## Na2CsCu4 (space group #166)
ML-r2SCAN, from the Fermi surface results
directionally averaged Drude plasma energy: 4.0 eV

## LaAuSi (space group #194)
ML-DFT (r2SCAN) results
plasma frequency: 2.4 eV

## RbAmS2 (space group #166)
an ML model of the bands' velocities (r2SCAN, with PBEsol's spin-orbit correction) results
Drude plasma frequency calculated with r2SCAN: 1.2 eV

## SrBa2Zn2 (space group #127)
ML-DFT (r2SCAN) results
plasma frequency: 2.3 eV

## La6Bi2As3Te (space group P2)
ML-r2SCAN+rVV10 results
plasma frequency: 2.3 eV

## Ba6Zn3RhAu2 (space group #99)
ML-DFT (r2SCAN) results
plasma frequency: 3.1 eV

## Ca2RhGaN (space group #123)
ML-DFT (r2SCAN) results
plasma frequency: 4.9 eV

## Mo2AlSn (space group I4/mmm)
ML-DFT (r2SCAN) results
plasma frequency: 4.8 eV

## ScGe5 (space group #65)
ML-DFT (r2SCAN) results
plasma frequency: 6.4 eV

## W3Co (space group #223)
ML-DFT (r2SCAN) results
plasma frequency: 3.6 eV

## Mg3RhN3 (space group #176)
ML-DFT (r2SCAN) results
plasma frequency: 2.2 eV

## La6Zn2In9Cu6Ir (space group Pmma)
ML-DFT (r2SCAN) results
plasma frequency: 2.8 eV

## Mg5Au4Cu (space group #123)
ML-DFT (r2SCAN) results
plasma frequency: 8.1 eV

## NbCo3CuB2 (space group #10)
ML-DFT (r2SCAN) results
plasma frequency: 2.7 eV

## MgRh (space group #221)
ML-r2SCAN, from the Fermi surface results
directionally averaged Drude plasma energy: 7.4 eV

## In3Ru3Au8 (space group #71)
ML-DFT (r2SCAN) results
plasma frequency: 3.6 eV

## VIr6Al5 (space group #65)
ML-DFT (r2SCAN) results
plasma frequency: 3.2 eV

## NdPtSi3 (space group #107)
ML-DFT (r2SCAN) results
plasma frequency: 4.6 eV

## Zr5Co3Ni25Ru2 (space group #189)
ML-DFT (r2SCAN) results
plasma frequency: 2.4 eV

## LaCo4Zn6 (space group #83)
ML-DFT (r2SCAN) results
plasma frequency: 2.4 eV

## Ca3In2Mg9 (space group Immm)
ML-DFT (r2SCAN) results
plasma frequency: 4.2 eV

## Ta3Se2S (space group #123)
ML-r2SCAN+rVV10 results
plasma frequency: 4.3 eV

## TiCu2Nb2B6 (space group #225)
ML-DFT (r2SCAN) results
plasma frequency: 3.4 eV

## Ca5Mg4Ga6Ag3Sn (space group P4mm)
ML-DFT (r2SCAN) results
plasma frequency: 4.5 eV

## ordered Ba0.75Sr0.25Zn2Ir2 (space group #147)
ML-DFT (r2SCAN) results
plasma frequency: 2.3 eV

## LaTa6In6 (space group Cmmm)
ML-DFT (r2SCAN) results
plasma frequency: 3.2 eV

## CaY3BiSe3 (space group #221)
ML-r2SCAN+rVV10 results
plasma frequency: 4.5 eV

## Ti4Be3AlNi2B6 (space group #123)
ML-DFT (r2SCAN) results
plasma frequency: 3.0 eV

## Ti3Te4 (space group #12)
ML-r2SCAN+rVV10 results
plasma frequency: 1.5 eV

## Sc2B2S (space group #187)
ML-DFT (r2SCAN) results
plasma frequency: 3.4 eV

## Ca2Fe2C3 (space group #12)
ML-DFT (r2SCAN) results
plasma frequency: 2.1 eV

## HfTaCo2 (space group #11)
ML-DFT (r2SCAN) results
plasma frequency: 2.9 eV